ML estimates for possibly hypothetical materials (not simulated directly).

Within ML-HSE06 + SOC, the interface of InSb$_{0.4375}$P$_{0.5625}$ with Al$_{0.8125}$In$_{0.1875}$Sb grown on GaSb(001) (remark: this method failed a lab check) is found to have a conduction band lineup (In$_{0.1875}$Al$_{0.8125}$Sb measured from InP$_{0.5625}$Sb$_{0.4375}$) of 0.91 eV. the interface of Si with Cd$_{0.0625}$Zn$_{0.9375}$Se grown on GaAs(001) was studied in ML-HSE06 + SOC (remark: this method failed a lab check), where its conduction band lineup (Zn$_{0.9375}$Cd$_{0.0625}$Se measured from Si) equals 0.52 eV. the interface of Zn$_{0.1875}$Cd$_{0.125}$Mg$_{0.6875}$S$_{0.75}$Se$_{0.25}$ with Si$_{0.71875}$Ge$_{0.21875}$Sn$_{0.0625}$ grown on Si(001) was studied in ML-HSE06 + SOC (remark: this method failed a lab check), where its conduction band lineup (Si$_{0.71875}$Ge$_{0.21875}$Sn$_{0.0625}$ measured from Zn$_{0.1875}$Cd$_{0.125}$Mg$_{0.6875}$S$_{0.75}$Se$_{0.25}$) equals -0.23 eV. Within ML-HSE06 + SOC, the interface of Ga$_{0.1875}$Al$_{0.8125}$As with Ga$_{0.4375}$In$_{0.5625}$P grown on GaAs(110) (remark: this method failed a lab check) is found to have a conduction band lineup (In$_{0.5625}$Ga$_{0.4375}$P measured from Al$_{0.8125}$Ga$_{0.1875}$As) of -0.08 eV.